Estimates, from a fitted model

Columns: ML-estimated melting temperature T_m [kelvins]; ML-estimated thermal conductivity k [W/(m K)]; ML-estimated Debye temperature [kelvins]; ML-estimated volume per atom [Å³/atom]; ML-estimated shear modulus μ [gigapascals]
F<sub>5</sub>HoSe<sub>2</sub>: 823 1.50 207 18.16 14.9
Br<sub>9</sub>Cl<sub>4</sub>La<sub>3</sub>Sn<sub>2</sub>: 793 0.51 166 30.0 12.6
C<sub>6</sub>Ir<sub>3</sub>K<sub>2</sub>S<sub>18</sub>: 884 2.58 220 21.1 13.1
CsO<sub>4</sub>Tc: 816 1.55 170 20.6 7.7
LuPt: 2404 40.4 207 20.1 43.0
Br<sub>5</sub>Cs<sub>3</sub>Fe: 767 0.61 123 38.2 6.2
Cl<sub>16</sub>Cs<sub>10</sub>Hg<sub>3</sub>: 718 0.411 105 35.8 4.99
B<sub>2</sub>K<sub>7</sub>P<sub>7</sub>Si<sub>2</sub>: 1087 2.01 254 26.1 11.0
BiSc: 1947 22.9 220 26.7 34.0
K<sub>2</sub>O<sub>11</sub>Te<sub>4</sub>: 1216 2.62 333 14.77 42.8
Dy26Ir8Ag9: 1314 5.6 174 24.4 23.6
Cr2Sb: 1435 9.6 311 16.31 44.5
AlLi<sub>2</sub>: 808 38.5 466 17.11 20.6
F<sub>12</sub>Ga<sub>3</sub>Sc: 1078 3.95 419 12.77 37.1
Lu<sub>2</sub>Se<sub>3</sub>: 2003 3.08 216 27.0 28.7
CeNaSe<sub>2</sub>: 1664 1.71 225 27.6 21.1
LiSO3: 643 2.29 379 12.43 16.9
As<sub>3</sub>Hf<sub>5</sub>: 2412 3.84 258 19.10 68
BeP: 1587 16.6 731 12.98 86
NaS<sub>4</sub>Tc: 836 2.19 220 22.5 10.8
Rh<sub>2</sub>Se<sub>3</sub>: 1376 3.99 302 17.83 56
GaScSn: 1252 23.9 315 20.6 42.8
Pd<sub>3</sub>Sn<sub>5</sub>Tm<sub>2</sub>: 1336 15.7 234 21.2 36.3
Ba<sub>2</sub>Sn [#62]: 1337 0.66 145 43.5 10.8